Estimated by a model fitted to DFT

Q: What does surrogate r²SCAN+rVV10 give for γ-Sr2GeSe4(010) with a SiC(110) (F-43m) overlayer?
A: The work of separation (WoS) is 1.08 J m⁻².

Q: What does surrogate r²SCAN+rVV10 give for F-43m NbFeSb(110) on I41/amd LuPO4(100)?
A: The work of separation (WoS) is 1.21 J m⁻².

Task: estimate the surrogate r²SCAN+rVV10 result for tetragonal ScPO4(110) with a trigonal Ti2O(10-10) overlayer (remark: this method failed a lab check: work of separation).
Answer: work of separation (WoS) 2.03 J m⁻²

Q: What does surrogate r²SCAN+rVV10 give for tetragonal Pt3Ge(112) with a fluorite-type PtIn2(110) overlayer?
A: The work of separation (WoS) is 2.5 J m⁻².

Q: What does surrogate r²SCAN+rVV10 give for fluorite ThO2(111) with a tetragonal Sr4P2O(001) overlayer?
A: The work of separation (WoS) is 0.66 J m⁻².

Q: What does surrogate r²SCAN+rVV10 give for orthorhombic Te2SO7(010) with a cubic MgPd(100) overlayer (remark: this method failed a lab check: work of separation)?
A: The work of separation (WoS) is 0.87 J m⁻².

Task: estimate the surrogate r²SCAN+rVV10 result for cubic KCl(100) with a cubic ZrRh3(100) overlayer (remark: this method failed a lab check: work of separation).
Answer: work of separation (WoS) 0.54 J m⁻²

Q: What does surrogate r²SCAN+rVV10 give for trigonal MgBe2N2(10-11) with a tetragonal BaZrN2(001) overlayer?
A: The work of separation (WoS) is 0.63 J m⁻².

Q: What does surrogate r²SCAN+rVV10 give for P4/mmm CoPt(100) on Fm-3m ScSe(100)?
A: The work of separation (WoS) is 2.56 J m⁻².

Task: estimate the surrogate r²SCAN+rVV10 result for fcc Al(100) with a hexagonal Nb3Se4(10-10) overlayer.
Answer: work of separation (WoS) 1.45 J m⁻²

Task: estimate the surrogate r²SCAN+rVV10 result for TiN(001) on B2O3(01−11) (trigonal boria structure) (remark: this method failed a lab check: a work of adhesion's change between two substrates).
Answer: interfacial cleavage energy 0.83 J m⁻²

Task: estimate the surrogate r²SCAN+rVV10 result for fcc Rh(110) with a cubic AuZn(110) overlayer.
Answer: work of separation (WoS) 3.87 J m⁻²

Q: What does surrogate r²SCAN+rVV10 give for orthorhombic CaCl2(010) with a tetragonal Mo5Si3(110) overlayer (remark: this method failed a lab check: work of separation)?
A: The work of separation (WoS) is 0.74 J m⁻².

Task: estimate the surrogate r²SCAN+rVV10 result for P42/mnm IrO2(110) on R-3m La2GeI2(0001) (remark: this method failed a lab check: work of separation).
Answer: work of separation (WoS) 0.44 J m⁻²

Task: estimate the surrogate r²SCAN+rVV10 result for trigonal ThCu2P2(10-11) with an orthorhombic RuP2(001) overlayer.
Answer: work of separation (WoS) 1.74 J m⁻²

Task: estimate the surrogate r²SCAN+rVV10 result for fcc Co(100) with a cubic SrMg(110) overlayer.
Answer: work of separation (WoS) 2.32 J m⁻²